Sr₃Al₄B₂Se₁₂ (012) surface (No. 14), from the bulk band edges
functional: ML-HSE06
E_vac − E_VBM: 6.2 eV

MgZnBe₂Te₄ (No. 4)
functional: ML-HSE06
predicted band-gap energy: 2.9 eV